Surrogate-model predictions

According to surrogate r²SCAN, migration of the Cr interstitial in anatase TiO₂ (+6 charge state) has a migration barrier of 1.88 eV.